## Ba6IrPdIn2 (R3)
ML-r2SCAN results
elastic tensor component C33: 32 GPa

## Pd2AuGa (#139)
ML-r2SCAN results
F_vib(600 K): -203 meV/atom

## Bi3Te2Se (#164)
ML-r2SCAN+rVV10 results
lightness (L*): 84.0

## Li6CuB4O10 (#2)
ML-r2SCAN results
valence-band density-of-states effective mass: 15.0 m₀

## LiMg28NpO32 (#123)
ML-r2SCAN+U results
maximum atomic magnetic moment μ_max: 2.16 Bohr magnetons

## Ir3Au2In8 (Cmmm)
ML-r2SCAN results
Young's modulus (Y): 98 GPa

## RbLiSr2(BO3)2 (#12)
ML-r2SCAN shifted to the HSE06 gap results
predicted absorption onset relative to the band gap: 0.899 eV

## Sr6ZrNbPt4 (#139)
ML-PBEsol results
Young's modulus (Y): 53 GPa

## Mg2AuGaS4 (#121)
ML-r2SCAN+rVV10 results
predicted slope of the minimum direct gap vs. ln(V/V_0): -4.17 eV

## Ba3SrSc8Ni4O20 (P21), at 300 K
ML-r2SCAN+U results
heat-capacity-weighted relative anharmonic linewidth (% of phonon frequency): 2.70

## BaCrTeO6 (#149)
ML-r2SCAN shifted to the HSE06 gap results
lowest photon energy with direct absorption coefficient α_dir ≥ 1 μm⁻¹: 2.91 eV

## Cs4NaBr5 (#79)
ML-r2SCAN+rVV10 shifted to the HSE06 gap results
direct contribution to the absorption coefficient at 589 nm: 0.0 per μm